Learned estimates of DFT results for materials that may not exist (not first-principles results)

an ML model of a learned potential predicts that amorphous SiO2-TiO2 (45 mol% TiO2, balance SiO2) has a mass density of 2.8 g/cm³.